Values estimated by a neural network for real and hypothetical materials

ML-DFT-r2SCAN gives IrSi2O6 [Pnnm] an ε_s of 10.

ML-r2SCAN, with HSE06's ε∞ gives LaNbO4 [C2/c] an ε_s of 23.